Machine-learning estimates, not calculations

ML-HSE06 predicts that the nearest-neighbour pair of the Ta-on-Hf substitution and the Ti_Hf substitutional defect in ferroelectric orthorhombic HfO2 has a binding energy (positive if they attract) (Ta_Hf(-5) + Ti_Hf(-2) → Ta_Hf–Ti_Hf(-7)) of -1.21 eV.